NdB₆(111)/SnS₂(0001) interface / ML-r²SCAN+rVV10 (remark: this method failed a lab check) / ideal work of separation (W_sep): 0.7 J m-2
Fddd TiGe2(111) on F-43m GaAs(110) / ML-r²SCAN+rVV10 (remark: this method failed a lab check) / ideal work of separation (W_sep): 0.9 J m-2
MoSe₂(0001)/Bi₂Se₃O₁₀(110) interface / ML-r²SCAN+rVV10 (remark: this method failed a lab check) / ideal work of separation (W_sep): 0.2 J m-2
Bi₂Te₂Se(0001)/Nb₂O₅(100) interface / ML-r²SCAN+rVV10 (remark: this method failed a lab check) / ideal work of separation (W_sep): 0.3 J m-2